ML-r2SCAN predicts that a (10-10) slab of Cu₂ZrZn intermetallic (No. 194) has a work function of 4.3 eV.

ML-r2SCAN+rVV10 gives a (0001) slab of hafnium zinc nitride (Hf₂Zn₂N) (No. 164) a work function of 4.5 eV.

ML-r2SCAN predicts that a (10-1) slab of palladium molybdenum carbide (Pd₅MoC₆) (No. 12) has a work function of 4.8 eV.

ML-r2SCAN predicts that a (010) slab of Zr₃CTe (No. 63) has a work function of 4.0 eV.

ML-r2SCAN gives the (10-10) surface of NbNi6Cu (P-6m2) a work function of 4.8 eV.

ML-r2SCAN gives a (110) slab of calcium aluminum sulfide (CaAl₅S₈) (No. 216) a work function of 3.9 eV.

ML-r2SCAN gives a (100) slab of holmium palladium silicide (HoPd₂Si₂) (No. 199) a work function of 4.1 eV.

ML-r2SCAN+rVV10 predicts that a (0001) slab of CuSn₂ intermetallic (No. 164) has a work function of 4.4 eV.